Surrogate-model predictions

At the surrogate r2SCAN+rVV10 level, a Pm$\bar{3}$m TaIr$_{3}$ (100)/P$\bar{3}$m1 Ba$_{3}$MgNb$_{2}$O$_{9}$ (01$\bar{1}$1) junction (remark: this method failed a lab check: work of separation) shows a separation work of 3.5 J m⁻².
At the surrogate r2SCAN+rVV10 level, a Pnma SnSe (100)/Fm$\bar{3}$m ThO$_{2}$ (111) junction shows a separation work of 0.5 J m⁻².
According to surrogate r2SCAN+rVV10, an I$\bar{4}$2d CuPN$_{2}$ (100)/Fm$\bar{3}$m CeO$_{2}$ (111) junction has a separation work of 1.4 J m⁻².
At the surrogate r2SCAN+rVV10 level, an Imm2 SrSi$_{6}$N$_{8}$ (010)/Pnma InSbS$_{3}$ (001) junction shows a separation work of 0.7 J m⁻².
At the surrogate r2SCAN+rVV10 level, R-3m CdCN2(11-20) on R-3m Ba3As2O8(01-12) shows a separation work of 1 J m⁻².
At the surrogate r2SCAN+rVV10 level, an I4/mmm In (001)/P4/mmm FePt (100) junction shows a separation work of 2.9 J m⁻².
According to surrogate r2SCAN+rVV10, P-4m2 InGaAs2(100) [zincblende (110)] on C2/m AlWO4(20-1) has a separation work of 0.5 J m⁻².
According to surrogate r2SCAN+rVV10, Fddd RuGa2(001) on I4/mmm Sr4As2O(101) has a separation work of 1.5 J m⁻².
At the surrogate r2SCAN+rVV10 level, a Fm$\bar{3}$m Pd (100)/P4/mmm TiAl (101) junction shows a separation work of 4.8 J m⁻².
According to surrogate r2SCAN+rVV10, Pnnm InS(010) on P-3m1 Nd2O2S(0001) has a separation work of 0.8 J m⁻².
At the surrogate r2SCAN+rVV10 level, a Fm$\bar{3}$m Al (100)/F$\bar{4}$3m BP (100) junction (remark: this method failed a lab check: work of separation) shows a separation work of 2.5 J m⁻².
According to surrogate r2SCAN+rVV10, Fd-3m LuRh2(110) on Fm-3m Mg2Si(110) (remark: this method failed a lab check: work of separation) has a separation work of 3.1 J m⁻².